ML estimates for possibly hypothetical materials (not simulated directly).

We ran ML-DFT (r2SCAN) on Rb$_4$P$_2$O$_5$ (Cm) and found that its DOS effective mass m$_d$* of the conduction band is 2.9 m_e.

We ran ML-r²SCAN+U on NaSrMoF$_6$ (P312) and found that its DOS effective mass m$_d$* of the conduction band is 0.47 m_e.

When Ba$_{10}$Y$_2$Cr$_7$O$_{24}$F$_7$ (C2/m) is calculated with ML-r²SCAN+U+rVV10, the DOS effective mass m$_d$* of the conduction band is 8.7 m_e.

We ran ML-r²SCAN+rVV10 on Ba$_3$SrPbS$_{25}$ (Pnma) and found that its DOS effective mass m$_d$* of the conduction band is 3.7 m_e.

We ran ML-r²SCAN+rVV10 on C14H32N2O8As2 (P-1) and found that its DOS effective mass m$_d$* of the conduction band is 3.3 m_e.

We ran ML-DFT (r2SCAN) on Nd$_6$UO$_{12}$ (R$\bar{3}$) and found that its DOS effective mass m$_d$* of the conduction band is 28 m_e.

When yttrium dioxycarbonate (Cmcm) is calculated with ML-DFT (r2SCAN), the DOS effective mass m$_d$* of the conduction band is 1.60 m_e.

When Mn2SnCo3S8 (R-3m) is calculated with ML-DFT (r2SCAN), the DOS effective mass m$_d$* of the conduction band is 1.34 m_e.

We ran ML-r²SCAN+rVV10 on RbKSnO$_3$ (P$\bar{1}$) and found that its DOS effective mass m$_d$* of the conduction band is 0.44 m_e.

We ran ML-DFT (r2SCAN) on CaSnO3 (I41/a) and found that its DOS effective mass m$_d$* of the conduction band is 0.36 m_e.

We ran ML-r²SCAN+rVV10 on Te$_{14}$H$_9$BrOSe (P2$_1$) and found that its DOS effective mass m$_d$* of the conduction band is 1.68 m_e.

We ran ML-r²SCAN+U on MgVF6 (C2/m) and found that its DOS effective mass m$_d$* of the conduction band is 13.5 m_e.

We ran ML-r²SCAN+rVV10 on Ag4BrClF2 (Imma) and found that its DOS effective mass m$_d$* of the conduction band is 0.32 m_e.

When Li2BiTe3 (P-1) is calculated with ML-DFT (r2SCAN), the DOS effective mass m$_d$* of the conduction band is 0.95 m_e.

We ran ML-r²SCAN+rVV10 on Sb$_8$Te$_9$S$_3$ (P$\bar{1}$) and found that its DOS effective mass m$_d$* of the conduction band is 0.53 m_e.

When Cs$_4$Al$_2$Se$_5$ (P$\bar{1}$) is calculated with ML-r²SCAN+rVV10, the DOS effective mass m$_d$* of the conduction band is 0.40 m_e.

We ran ML-r²SCAN+U on manganous carbonate (R$\bar{3}$c) and found that its DOS effective mass m$_d$* of the conduction band is 2.52 m_e.

We ran ML-r²SCAN+rVV10 on Sr$_3$CaS$_4$ (Cmmm) and found that its DOS effective mass m$_d$* of the conduction band is 0.90 m_e.

We ran ML-DFT (r2SCAN) on K3Sr2FeO6 (C2/m) and found that its DOS effective mass m$_d$* of the conduction band is 7.0 m_e.

We ran ML-DFT (r2SCAN) on Rb2PdTeS (Imm2) and found that its DOS effective mass m$_d$* of the conduction band is 2.47 m_e.

We ran ML-DFT (r2SCAN) on Nb$_3$Ag$_2$AsSeO$_{14}$ (P2$_1$/c) and found that its DOS effective mass m$_d$* of the conduction band is 3.2 m_e.

We ran ML-r²SCAN+rVV10 on Ba$_4$MgTe$_5$ (R$\bar{3}$m) and found that its DOS effective mass m$_d$* of the conduction band is 1.00 m_e.

When CeLaH$_2$Cl$_4$ (P$\bar{6}$m2) is calculated with ML-r²SCAN+rVV10, the DOS effective mass m$_d$* of the conduction band is 22.6 m_e.

We ran ML-DFT (r2SCAN) on CsNaPrNbO$_5$ (P4/nmm) and found that its DOS effective mass m$_d$* of the conduction band is 1.02 m_e.